These calculated values have been blurred a little, so none is exact

According to approximate r2SCAN, mobile interstitial Pd with charge 0 in Y3Al5O12 (garnet) has a migration barrier (in all three dimensions) of 0.49 eV.
At the approximate HSE06 level, a complex of a N atom occupying an O site and Si at a Ge site in α-quartz GeO2 (remark: the host may rearrange around N_O–Si_Ge(+2)) shows a distance of the +2/+1 level below the conduction band of 4.22 eV.
At the approximate HSE06 level, C on the O sublattice next to the C-on-Al substitution in sapphire (Al2O3) (remark: a level of C_Al–C_O may be missing) shows a binding energy (positive if they attract) (C_Al(-1) + C_O(-2) → C_Al–C_O(-3)) of 4.23 eV.
At the approximate HSE06 level, the nearest-neighbour configuration of Zn at a site normally held by Ga and the Si-on-Ga substitution in zinc-blende GaAs shows a Fermi-level-dependent binding energy at mid-gap of 0.18 eV.
According to approximate HSE06, Al at a site normally held by Ga as a nearest neighbour of In substituting for Ga in β-Ga2O3 has a binding energy, neutral complex from neutral partners of -0.16 eV.
According to approximate r2SCAN, interstitial Mg diffusion in C (Fd-3m) (diamond-cubic, charge +2) has a migration barrier (in all three dimensions) of 2.47 eV.
At the approximate HSE06 level, Sn on Hf's site next to Sr on Hf's site in monoclinic HfO2 (P21/c) shows a binding energy with the Fermi level at mid-gap of 0.35 eV.
At the approximate HSE06 level, substitutional Be on the Ga site as a nearest neighbour of a single P atom replacing N in wurtzite GaN (P63mc) (remark: Be_Ga–P_N can rearrange into a lower defect) shows a binding energy, neutral complex from neutral partners of 1.29 eV.
At the approximate HSE06 level, a C atom occupying an O site next to a Hf_Si substitution in α-quartz SiO2 (remark: C_O–Hf_Si(+2) may not be converged; the host may rearrange around C_O–Hf_Si(+2)) shows a reaction energy gain for C_O(+2) + Hf_Si(0) → C_O–Hf_Si(+2) of 1.37 eV.
At the approximate HSE06 level, the B-on-C substitution directly beside the V_Si defect in 3C-SiC (F-43m) (remark: B_C–v_Si(0) can rearrange into a lower defect; v_Si can rearrange into a lower defect) shows a neutral binding energy of 2.12 eV.
According to approximate HSE06, mobile interstitial Ar [0] in zinc-blende ZnS (remark: The lowest form's or the saddle's largest moves, in the smaller cell and then in HSE06, add up to over 0.8 Å, so HSE06's value is less sure) has a long-range migration barrier (in all three dimensions) of 0.06 eV.
According to approximate HSE06, a nearest-neighbor pair of substitutional zirconium on the indium sublattice and a Zr_In substitution in bixbyite In2O3 has a binding energy (positive if they attract) (between neutral defects) of -0.33 eV.
According to approximate HSE06, the Hf_In-V_In complex in InGaZnO4 (P2/m) (an ordered alloy) (remark: Hf_In–v_In can rearrange into a lower defect; the host may rearrange around v_In(0)) has a binding energy in the neutral charge state of 2.49 eV.
According to approximate HSE06, a nearest-neighbor pair of Sb in place of one Si atom and substitutional C on the Si sublattice in zinc-blende SiGe (an ordered alloy) (remark: C_Si–Sb_Si(+1) can rearrange into a lower defect; C_Si(0) can rearrange into a lower defect) has a defect-pair binding energy for C_Si(0) + Sb_Si(+1) → C_Si–Sb_Si(+1) of 0.24 eV.
According to approximate r2SCAN, the +3 state of Cr_i in BeO (wurtzite, unpaired electrons: 3) has a migration enthalpy (within the (0 0 1) plane) of 1.84 eV.
According to approximate HSE06, the nearest-neighbour configuration of a vacant Al site and Zn occupying one Al site in wurtzite AlN (remark: Zn_Al–v_Al can rearrange into a lower defect) has a transition level above valence band (-2/-3) of 2.41 eV.